{"formula": "Cr2In2GaBi3Se6S6", "sg": "C2, #5", "xc": "ML-HSE", "predicted band gap [eV]": 1.76}
{"formula": "Pnma NdScO3(100) on Pnma YAlO3(001)", "xc": "ML-r2SCAN+rVV10 with HSE06 band edges", "remark": "4f levels left out", "valence offset (film less substrate) [eV]": 0.10}
{"formula": "Tl2InGaTe4", "sg": "I-42m", "xc": "ML-r²SCAN", "electronic permittivity by r2SCAN": 11.1}
{"formula": "Ba2Mg2Ti2TeO10", "sg": "P2_12_12_1, #19", "xc": "ML-r²SCAN", "static dielectric constant": 16.0}